Machine-learning estimates, not calculations

compound & space group & case & method & remark & result \\
\hline
zinc-blende AsGa & - & lithium–nitrogen defect pair ($\mathrm{Li_{Ga}}$–$\mathrm{N_{As}}$) & ML-estimated DFT-HSE06 & - & binding energy for $\mathrm{Li_{Ga}}^{-}$ + $\mathrm{N_{As}}^{0}$ ⇌ ($\mathrm{Li_{Ga}}$-$\mathrm{N_{As}}$)$^{-}$ (energy released on pairing) 0.69 eV \\
beta-N$_{4}$Si$_{3}$ & - & iron–sodium defect pair ($\mathrm{Fe_{Si}}$–$\mathrm{Na_{Si}}$) & ML-DFT-HSE06 & - & binding energy for n-type limit, E$_{F}$ = E$_{c}$ (energy released on pairing) -2.29 eV \\
GeO$_{2}$ & P4$_{2}$/mnm, no. 136 & $\mathrm{C_{i}}$ migration, rutile, neutral & estimated DFT-r2SCAN & - & migration barrier 1.79 eV \\
monoclinic HfO2 & P21/c & Sn on Hf's site next to interstitial N & estimated DFT-HSE06 & shallow levels aren't counted & (2+/+) level relative to the valence band maximum 2.04 eV \\
ordered Hf$_{0.5}$Zr$_{0.5}$O$_{2}$ & Pc, no. 7 & sodium–oxygen defect pair ($\mathrm{Na_{Zr}}$–$\mathrm{O_{i}}$), an ordered alloy & ML-DFT-HSE06 & - & binding energy for $\mathrm{Na_{Zr}}^{3-}$ + $\mathrm{O_{i}}^{2-}$ ⇌ ($\mathrm{Na_{Zr}}$-$\mathrm{O_{i}}$)$^{5-}$ (energy released on pairing) -0.12 eV \\
fluorite CeO$_{2}$ & - & cadmium–nickel defect pair ($\mathrm{Cd_{Ce}}$–$\mathrm{Ni_{i}}$) & ML-predicted DFT-HSE06 & - & binding energy for $\mathrm{Cd_{Ce}}^{2-}$ + $\mathrm{Ni_{i}}^{2+}$ ⇌ ($\mathrm{Cd_{Ce}}$-$\mathrm{Ni_{i}}$)$^{0}$ (energy released on pairing) 1.43 eV \\
cuprite Cu$_{2}$O & - & carbon–oxygen defect pair ($\mathrm{C_{O}}$–$\mathrm{O_{Cu}}$) & ML-predicted DFT-HSE06 & shallow levels aren't counted & (0/-) level relative to the valence band maximum 1.05 eV \\
diamond cubic Si & Fd$\bar{3}$m, no. 227 & platinum–nickel defect pair ($\mathrm{Pt_{Si}}$–$\mathrm{Ni_{i}}$) & ML-estimated DFT-HSE06 & shallow levels aren't counted & (+/0) level relative to the valence band maximum 0.25 eV \\